Surrogate-model predictions

surrogate r²SCAN+rVV10 gives ZrIr3(111) deposited on Nb2O5(100) (remark: this method failed a lab check: work of separation) a work of separation of 1.99 J/m².
surrogate r²SCAN+rVV10 predicts that P-31c Ti6O(0001) on Fm-3m Ni(111) has a work of separation of 5.47 J/m².
surrogate r²SCAN+rVV10 gives WSi2(110) deposited on Al4C3(0001) (remark: this method failed a lab check: work of separation) a work of separation of 1.49 J/m².
surrogate r²SCAN+rVV10 predicts that CuS2(100) deposited on RbF(100) (remark: this method failed a lab check: work of separation) has a work of separation of 0.31 J/m².
surrogate r²SCAN+rVV10 predicts that WSi2(110) deposited on TaMoN(001) has a work of separation of 2.1 J/m².
surrogate r²SCAN+rVV10 predicts that Co(0001) on VSi-ended V3Si(001) (A15 structure) (remark: this method has passed no lab check, and failed one on pairs that react) has a work of separation of 4.69 J/m².
surrogate r²SCAN+rVV10 predicts that NaBr(100) deposited on Cu2CdSiTe4(001) has a work of separation of 0.32 J/m².
surrogate r²SCAN+rVV10 gives Dy(0001) deposited on BaSiO3(001) (remark: this method failed a lab check: work of separation) a work of separation of 1.14 J/m².
surrogate r²SCAN+rVV10 gives Si3Ge(112) [diamond structure (110)] deposited on Ca3SiO(100) a work of separation of 1.71 J/m².
surrogate r²SCAN+rVV10 gives P6/mmm HfB2(10-11) on P4/mmm CoPt(001) a work of separation of 4.29 J/m².
surrogate r²SCAN+rVV10 predicts that Au(100) deposited on Ti9Se2(100) has a work of separation of 4.03 J/m².
surrogate r²SCAN+rVV10 gives ZrAl3(101) deposited on Ti2InN(0001) a work of separation of 3.69 J/m².
surrogate r²SCAN+rVV10 gives CuInS2(110) deposited on Ca3GeO(121) a work of separation of 1.51 J/m².
surrogate r²SCAN+rVV10 gives the interface between Zn(0001) and B-ended MoB2(0001) (remark: this method has passed no lab check, and failed one on pairs that react) a work of separation of 1.65 J/m².
surrogate r²SCAN+rVV10 gives MoP2(111) deposited on CaAg(001) a work of separation of 2.06 J/m².
surrogate r²SCAN+rVV10 gives LaSb(100) deposited on ZrTe(11-20) a work of separation of 0.98 J/m².
surrogate r²SCAN+rVV10 gives Im-3m Nb(111) on R-3m RbYS2(10-14) (remark: this method failed a lab check: work of separation) a work of separation of 1.31 J/m².
surrogate r²SCAN+rVV10 predicts that Pbcn V2C(110) on Fm-3m ThN(100) has a work of separation of 3.17 J/m².
surrogate r²SCAN+rVV10 predicts that Fd-3m Lu2Sn2O7(110) on Fm-3m KH(110) has a work of separation of 1.26 J/m².
surrogate r²SCAN+rVV10 predicts that R-3m RbLuSe2(10-11) on R-3m RbDyS2(10-11) has a work of separation of 0.65 J/m².
surrogate r²SCAN+rVV10 gives the interface between Al(111) and baddeleyite-type HfO2(111) (remark: this method failed a lab check: a work of adhesion's change between two substrates) a work of separation of 1.15 J/m².
surrogate r²SCAN+rVV10 predicts that CoSn(0001) deposited on MoSe2(0001) (remark: this method failed a lab check: work of separation) has a work of separation of 0.78 J/m².
surrogate r²SCAN+rVV10 gives Fm-3m NbC(100) on Cmcm Pd3S(001) a work of separation of 2.2 J/m².
surrogate r²SCAN+rVV10 gives Co2AlSi2(0001) deposited on Y2BiO2(101) a work of separation of 1.65 J/m².